Estimated by a model fitted to DFT

## tetragonal SrTiO3 (I4/mcm), Zn at a Ti site next to Zn substituting for Ti
ML-HSE06 results
binding energy (positive if they attract) (Zn_Ti(0) + Zn_Ti(0) → Zn_Ti–Zn_Ti(0)): 0.68 eV

## wurtzite GaN (P63mc), extra, interstitial Li atom beside a Co interstitial
surrogate HSE06 results
energy lowering upon pairing, Co_i(+1) + Li_i(+1) + 2 e⁻ → Co_i–Li_i(0): -0.18 eV

## α-quartz SiO2, Sc_Si-Li_i complex
ML-predicted HSE06 results
complex binding energy for total charge 0: 1.39 eV

## monoclinic HfO2 (P21/c), Y on Hf's site next to a vacancy of Hf
ML-estimated HSE06 results
complex binding energy for total charge 0: 0.67 eV